Surrogate-model predictions for materials that may not exist (not simulated directly).

ML-DFT-r2SCAN run on amorphous Si–Mg–B–O–N (27.6 at.% Si, 5.6 at.% Mg, 4.1 at.% B, 53.9 at.% O and 8.8 at.% N) (remark: a learned potential made the glass) finished: static dielectric constant = 5.16
ML-DFT-r2SCAN run on amorphous B48Fe46Nb6 at 2.503 g/cm³ (remark: a learned potential made the glass) finished: static dielectric constant = 15.0
ML-DFT-r2SCAN run on Ge76As21S3 glass (remark: a learned potential made the glass) finished: static dielectric constant = 22.8
ML-DFT-r2SCAN run on La2O3–SiO2–MgO glass (37.9 mol% La2O3, 42.8 mol% SiO2, 19.3 mol% MgO) (remark: a learned potential made the glass) finished: static dielectric constant = 17.0
ML-DFT-r2SCAN run on SiO2–Ta2O5–MgO glass (77.3 mol% SiO2, 13.6 mol% Ta2O5, 9.1 mol% MgO) (remark: a learned potential made the glass) finished: static dielectric constant = 6.34
ML-DFT-r2SCAN run on amorphous Al66Si20Hf14 oxynitride with 50% N (remark: a learned potential made the glass) finished: static dielectric constant = 11.0
ML-DFT-r2SCAN run on HfO2–MgO–Al2O3 glass (79.8 mol% HfO2, 13.8 mol% MgO, 6.4 mol% Al2O3) (remark: a learned potential made the glass) finished: static dielectric constant = 17.3
ML-DFT-r2SCAN run on Zn0.76Al0.24O0.4N0.48 glass (remark: a learned potential made the glass) finished: static dielectric constant = 12.6
ML-DFT-r2SCAN run on ZnO–Al2O3 glass (75.8 mol% ZnO, 24.2 mol% Al2O3) (remark: a learned potential made the glass) finished: static dielectric constant = 10.5
ML-DFT-r2SCAN run on In2O3–Al2O3–Ga2O3–SnO2 glass (33.6 mol% In2O3, 25.5 mol% Al2O3, 22.7 mol% Ga2O3, 18.2 mol% SnO2) (remark: a learned potential made the glass) finished: static dielectric constant = 12.7
ML-DFT-r2SCAN run on amorphous Hf57Al24La15Si4 oxide (remark: a learned potential made the glass) finished: static dielectric constant = 17.0
ML-DFT-r2SCAN run on Te69Hf26Ge5 glass (remark: a learned potential made the glass) finished: static dielectric constant = 22.0